Surrogate-model predictions

According to surrogate r2SCAN+rVV10, the Pb(001)–Y₂Si₂O₇(111) interface (remark: this method failed a lab check: a work of adhesion's change between two substrates) has a work of separation of 0.42 J/m².
According to surrogate r2SCAN+rVV10, Co₂MnSi(111) [Fm3̄m] on ThOS(001) [P4/nmm] (remark: this method failed a lab check: work of separation) has a work of separation of 1.71 J/m².
At the surrogate r2SCAN+rVV10 level, Rb₂Se(110) [Fm3̄m] on CdZnTe₂(100) [P4̄m2] [zincblende (110)] shows a work of separation of 0.51 J/m².
According to surrogate r2SCAN+rVV10, NbRu(110) [P4/mmm] on ZrC(100) [Fm3̄m] has a work of separation of 3.56 J/m².
According to surrogate r2SCAN+rVV10, P42/mnm V8N(110) on Fm-3m SrF2(110) (remark: this method failed a lab check: work of separation) has a work of separation of 1.33 J/m².
According to surrogate r2SCAN+rVV10, Co₃O₄(100) [Fd3̄m] on CaGeN₂(001) [I4̄2d] has a work of separation of 3.31 J/m².
According to surrogate r2SCAN+rVV10, ZrN(100) [Fm3̄m] on LiCl(100) [Fm3̄m] (remark: this method failed a lab check: work of separation) has a work of separation of 0.56 J/m².
At the surrogate r2SCAN+rVV10 level, WP₂(111) [Cmc2₁] on C(111) [Fd3̄m] (remark: this method failed a lab check: work of separation) shows a work of separation of 4.61 J/m².
According to surrogate r2SCAN+rVV10, SrHBr(001) [P4/nmm] on MgGeP₂(001) [I4̄2d] has a work of separation of 0.36 J/m².
At the surrogate r2SCAN+rVV10 level, Pm-3m YAg(111) on Pm-3m YbIn(111) shows a work of separation of 2.82 J/m².
According to surrogate r2SCAN+rVV10, Nb₃Sn(110) [Pm3̄n] on LiAlSi(110) [F4̄3m] (remark: this method failed a lab check: work of separation) has a work of separation of 3.31 J/m².
According to surrogate r2SCAN+rVV10, Nb₂Se₃(101̄) [P2₁/m] on NdPdBi(110) [F4̄3m] (remark: this method failed a lab check: work of separation) has a work of separation of 1.02 J/m².
According to surrogate r2SCAN+rVV10, V₂AlC(0001) [P6₃/mmc] on Bi₂Al₄O₉(010) [Pbam] (remark: this method failed a lab check: work of separation) has a work of separation of 2.68 J/m².
At the surrogate r2SCAN+rVV10 level, WC(101̄0) [P6̄m2] on CoCr₂O₄(100) [Fd3̄m] (remark: this method failed a lab check: work of separation) shows a work of separation of 1.98 J/m².
At the surrogate r2SCAN+rVV10 level, AgCoO₂(0001) [P6₃/mmc] on C(100) [Fd3̄m] shows a work of separation of 2.33 J/m².
At the surrogate r2SCAN+rVV10 level, Fm-3m PrH2(110) on Pm-3n W(110) shows a work of separation of 2.7 J/m².
According to surrogate r2SCAN+rVV10, LuMg(100) [Pm3̄m] on Zr₃O(101̄1) [R3̄c] has a work of separation of 2.59 J/m².
At the surrogate r2SCAN+rVV10 level, FePt(101) [P4/mmm] on Y₃GaO₆(110) [Cmc2₁] (remark: this method failed a lab check: work of separation) shows a work of separation of 0.96 J/m².
At the surrogate r2SCAN+rVV10 level, ThSe(100) [Fm3̄m] on Cu(110) [Fm3̄m] shows a work of separation of 1.86 J/m².
According to surrogate r2SCAN+rVV10, YZn(100) [Pm3̄m] on HfW₂(100) [Fd3̄m] has a work of separation of 3.88 J/m².
At the surrogate r2SCAN+rVV10 level, KZnF₃(110) [Pm3̄m] on Cu₂S(100) [P4₃2₁2] shows a work of separation of 0.59 J/m².
According to surrogate r2SCAN+rVV10, Th(111) [Fm3̄m] on MgO₂H₂(0001) [P3̄m1] (remark: this method failed a lab check: work of separation) has a work of separation of 0.53 J/m².
At the surrogate r2SCAN+rVV10 level, Pb(110) [Fm3̄m] on Mo(110) [Im3̄m] shows a work of separation of 2.46 J/m².
At the surrogate r2SCAN+rVV10 level, BiVO₄(111̄) [C2/c] on GaN(101̄0) [P6₃mc] shows a work of separation of 1.03 J/m².
At the surrogate r2SCAN+rVV10 level, P21/c Sr2B2O5(001) on R-3c InF3(10-14) shows a work of separation of 2.05 J/m².
At the surrogate r2SCAN+rVV10 level, Fm-3m Al(111) on P6222 TaGe2(0001) shows a work of separation of 2.84 J/m².
At the surrogate r2SCAN+rVV10 level, ZrAl₃(001) [I4/mmm] on YbPd(111) [Pm3̄m] shows a work of separation of 3.39 J/m².
At the surrogate r2SCAN+rVV10 level, Rb₂HgO₂(101) [I4/mmm] on RbErS₂(101̄1) [R3̄m] shows a work of separation of 0.67 J/m².
At the surrogate r2SCAN+rVV10 level, I41/a HfGeO4(001) on I-42m Cu2ZnGeS4(001) shows a work of separation of 0.41 J/m².
According to surrogate r2SCAN+rVV10, RuB₂(100) [Pmmn] on CuSbS₂(001) [Pnma] (remark: this method failed a lab check: work of separation) has a work of separation of 1.4 J/m².
According to surrogate r2SCAN+rVV10, Fm-3m Al(110) on Fm-3m MgS(100) (remark: this method failed a lab check: work of separation) has a work of separation of 0.42 J/m².
At the surrogate r2SCAN+rVV10 level, CoSi₂(111) [Fm3̄m] on BaMg₂Bi₂(0001) [P3̄m1] (remark: this method failed a lab check: work of separation) shows a work of separation of 1.24 J/m².